## Li15In6FeIr (space group Ibam), pair of Li_In and In_Li antisite defects, charge: 0
ML-DFT-r2SCAN results
close anti-site pair energy: 0.4 eV

## Mg3Zn18In4GaPt6 (space group P-4m2), pair of Pt_In and In_Pt antisite defects, charge: 0
ML-DFT-r2SCAN results
close anti-site pair energy: 1.2 eV

## MgSc3V2Ir12 (space group P2_1/m), pair of Sc_Mg and Mg_Sc antisite defects, charge: 0
ML-DFT-r2SCAN results
close anti-site pair energy: -0.1 eV

## Ir3Si (space group P6_3/mmc), pair of Ir_Si and Si_Ir antisite defects, charge: 0
ML-DFT-r2SCAN results
close anti-site pair energy: 1.3 eV

## Zr5ZnPb3 (space group P6_3/mcm), pair of Zr_Pb and Pb_Zr antisite defects, charge: 0
ML-DFT-r2SCAN results
close anti-site pair energy: 2.1 eV

## TiV5(PO4)6 (space group P1), pair of P_Ti and Ti_P antisite defects, charge: 0
ML-r²SCAN+U results
close anti-site pair energy: 1.4 eV

## SrFeIrP2 (space group I-4m2), Ir and Fe on each other's sites, charge: 0
ML-DFT-r2SCAN results
close anti-site pair energy: 0.5 eV

## SrScS4N7 (space group P6_3mc), pair of Sc_S and S_Sc antisite defects, charge: 0
ML-DFT-r2SCAN results
close anti-site pair energy: 3.1 eV

## Pd5MgS (space group P4/mmm), pair of Pd_Mg and Mg_Pd antisite defects, charge: 0
ML-DFT-r2SCAN results
close anti-site pair energy: 1.8 eV

## Na2Ti(BO3)2 (space group C2/m), B and Na on each other's sites, charge: 0
ML-DFT-r2SCAN results
close anti-site pair energy: 4.1 eV

## Co2VAl (space group Fm-3m), Co–V exchange defect, charge: 0
ML-DFT-r2SCAN results
close anti-site pair energy: 1.3 eV

## Ag2ZnSiSe4 (space group Pc), pair of Ag_Zn and Zn_Ag antisite defects, charge: 0
ML-DFT-r2SCAN results
close anti-site pair energy: 0.4 eV

## Au3Sb (space group Pmmn), pair of Au_Sb and Sb_Au antisite defects, charge: 0
ML-DFT-r2SCAN results
close anti-site pair energy: 0.5 eV

## Pd3P (space group I-4), Pd and P on each other's sites, charge: 0
ML-DFT-r2SCAN results
close anti-site pair energy: 2.4 eV

## C12H13N3O4 (space group Cc), H and N on each other's sites, charge: 0
ML-DFT-r2SCAN results
close anti-site pair energy: 0.7 eV

## Sr4PtAs2 (space group I-42d), pair of Pt_Sr and Sr_Pt antisite defects, charge: 0
ML-r²SCAN+rVV10 results
close anti-site pair energy: 4.3 eV

## CaSc6Bi3 (space group P4mm), Bi and Sc on each other's sites, charge: 0
ML-DFT-r2SCAN results
close anti-site pair energy: 2.8 eV

## TiW8 (space group C2/m), pair of Ti_W and W_Ti antisite defects, charge: 0
ML-DFT-r2SCAN results
close anti-site pair energy: -0.1 eV

## MnNiAs (space group Pm), pair of Mn_Ni and Ni_Mn antisite defects, charge: 0
ML-DFT-r2SCAN results
close anti-site pair energy: 0.7 eV

## TaNiGe (space group Pnma), pair of Ge_Ni and Ni_Ge antisite defects, charge: 0
ML-DFT-r2SCAN results
close anti-site pair energy: 2.2 eV

## cubic Y4Mn2N (space group Fd-3m, no. 227), one manganese and one yttrium atom with their lattice sites swapped, charge: 0
ML-DFT-r2SCAN results
close anti-site pair energy: 2.0 eV

## Cu3ZnBeO5 (space group Pmna), pair of Zn_Be and Be_Zn antisite defects, charge: 0
ML-r²SCAN+U results
close anti-site pair energy: 0.1 eV

## Ga2Se2S (space group Cc), pair of S_Ga and Ga_S antisite defects, charge: 0
ML-r²SCAN+rVV10 results
close anti-site pair energy: 3.8 eV

## Fr3Zn6HS6O2 (space group Ibam), pair of Fr_Zn and Zn_Fr antisite defects, charge: 0
ML-r²SCAN+rVV10 results
close anti-site pair energy: 3.4 eV